Surrogate-model predictions

Formula & Theory & Remark & Work of separation [J/m²] \\
\hline
cubic LaRh$_{2}$ (100) on top of cubic NaCl (100) & surrogate r2SCAN+rVV10 & this method failed a lab check: work of separation & 0.6 \\
monoclinic Pt$_{6}$Si$_{5}$ (001) on top of hexagonal NbB$_{2}$ (0001) & surrogate r2SCAN+rVV10 & - & 4.8 \\
α-W (110) on top of cubic GaP (110) & surrogate r2SCAN+rVV10 & this method failed a lab check: work of separation & 3.1 \\
Mg(0001) on Ta-ended TaB2(0001) (aluminium diboride structure) & surrogate r2SCAN+rVV10 & this method has passed no lab check, and failed one on pairs that react & 3 \\